Neural-network predictions for known or invented materials (not simulated directly).

At the ML-r2SCAN level, amorphous ITZO (Sn:Zn:In = 48:29:23) (remark: a learned potential made the glass) shows a static dielectric constant of 15.
At the ML-r2SCAN level, amorphous Ge–Se–S (14 at.% Ge, 78 at.% Se and 8 at.% S) (remark: a learned potential made the glass) shows a static dielectric constant of 8.
According to ML-r2SCAN, amorphous In–Ge–Te (22 at.% In, 38 at.% Ge and 40 at.% Te) (remark: a learned potential made the glass) has a static dielectric constant of 30.
At the ML-r2SCAN level, amorphous aluminum zirconium hafnium oxide (Zr/(Al+Zr+Hf) = 0.19, Hf/(Al+Zr+Hf) = 0.05) (remark: a learned potential made the glass) shows a static dielectric constant of 12.
At the ML-r2SCAN level, amorphous tantalum niobium hafnium oxide (Nb/(Ta+Nb+Hf) = 0.15, Hf/(Ta+Nb+Hf) = 0.13) (remark: a learned potential made the glass) shows a static dielectric constant of 19.
According to ML-r2SCAN, amorphous zinc aluminum gallium oxide (Al/(Zn+Al+Ga) = 0.48, Ga/(Zn+Al+Ga) = 0.03) (remark: a learned potential made the glass) has a static dielectric constant of 10.
At the ML-r2SCAN level, amorphous Mg43S32Ga25 oxide (remark: a learned potential made the glass) shows a static dielectric constant of 8.
According to ML-r2SCAN, amorphous hafnium zirconium lanthanum oxide (Zr/(Hf+Zr+La) = 0.18, La/(Hf+Zr+La) = 0.16) (remark: a learned potential made the glass) has a static dielectric constant of 21.
At the ML-r2SCAN level, amorphous Si58K29B9P4 oxide (remark: a learned potential made the glass) shows a static dielectric constant of 5.3.
According to ML-r2SCAN, amorphous Ba87Hf13 oxide (remark: a learned potential made the glass) has a static dielectric constant of 17.
At the ML-r2SCAN level, amorphous lanthanum silicon aluminum phosphorus oxide (Si/(La+Si+Al+P) = 0.26, Al/(La+Si+Al+P) = 0.17, P/(La+Si+Al+P) = 0.12) (remark: a learned potential made the glass) shows a static dielectric constant of 13.
At the ML-r2SCAN level, amorphous Si79Zn21 oxide (remark: a learned potential made the glass) shows a static dielectric constant of 4.9.